Surrogate-model predictions

Crystal	Theory	Remark	Work of separation [J/m2]
InGaN2(110) [wurtzite (10-10)] on top of Nd2O2S(0001)	ML-r2SCAN+rVV10	-	1.22
BaH2(100) on top of tetragonal PbTiO3(100)	ML-r2SCAN+rVV10	-	1.86
Ta(110) on top of LiCoO2(0001)	ML-r2SCAN+rVV10	this method failed a lab check: work of separation	0.79
Fd-3m Ti2C(110) on Im-3m Fe(100)	ML-r2SCAN+rVV10	-	3.93
PdCoO2(0001) on top of YAg(110)	ML-r2SCAN+rVV10	-	5.1
LaScO3(001) on top of MgAl2O4(110)	ML-r2SCAN+rVV10	-	2.65
Bi3Se4(0001) on top of hexagonal NbN(10-10)	ML-r2SCAN+rVV10	-	0.35
Al(111) on top of BaHfN2(001)	ML-r2SCAN+rVV10	this method failed a lab check: work of separation	0.97
Imm2 Cu2SnTe3(101) on P-3m1 CaCd2P2(0001)	ML-r2SCAN+rVV10	this method failed a lab check: work of separation	0.84
TiAl(101) deposited on PbWO4(001)	ML-r2SCAN+rVV10	this method failed a lab check: a work of adhesion's change between two substrates	1.77
TmMg(110) on top of Ca2Si(011)	ML-r2SCAN+rVV10	this method failed a lab check: work of separation	1.42
CuAl2(101) on top of Al(111)	ML-r2SCAN+rVV10	-	2.08